Machine-learning estimates, not calculations

* InSb(110) (F-43m)/CaTe(100) (Fm-3m): estimated r2SCAN+rVV10 work of interfacial separation 0.39 J m⁻²
* MgGeAs2(001) (I-42d)/CsF(100) (Fm-3m): estimated r2SCAN+rVV10 work of interfacial separation 0.29 J m⁻²
* SrHg(100) (Pm-3m)/Nb2Se3(10-1) (P21/m): estimated r2SCAN+rVV10 work of interfacial separation 1.55 J m⁻²
* CuI(110) (F-43m)/BaSnO3(100) (Pm-3m): estimated r2SCAN+rVV10 work of interfacial separation 0.7 J m⁻²
* Os(0001) on CoSi2(110) (fluorite structure): estimated r2SCAN+rVV10 (remark: this method has passed no lab check, and failed one on pairs that react) work of separation (WoS) 4.51 J m⁻²
* SrRuO3(010) (Pnma)/LaMg3(110) (Fm-3m): estimated r2SCAN+rVV10 work of interfacial separation 3.5 J m⁻²
* KTaO3(110) (Pm-3m)/LaScO3(001) (Pnma): estimated r2SCAN+rVV10 work of interfacial separation 2.92 J m⁻²
* film of CoAl(110) on baddeleyite-type HfO2(−111): estimated r2SCAN+rVV10 (remark: this method failed a lab check: a work of adhesion's change between two substrates) work of separation (WoS) 1.25 J m⁻²
* YRh2(110) (Fd-3m)/InNbO4(010) (P2/c): estimated r2SCAN+rVV10 (remark: this method failed a lab check: work of separation) work of interfacial separation 2.21 J m⁻²
* MnAl(001) (P4/mmm)/ZrO2(110) (Pca21): estimated r2SCAN+rVV10 (remark: this method failed a lab check: work of separation) work of interfacial separation 1.91 J m⁻²
* Fm-3m Au(111) on Fm-3m La(110): estimated r2SCAN+rVV10 work of interfacial separation 3.37 J m⁻²
* Na(110) (Im-3m)/CaH2(100) (Pnma): estimated r2SCAN+rVV10 (remark: this method failed a lab check: work of separation) work of interfacial separation 0.5 J m⁻²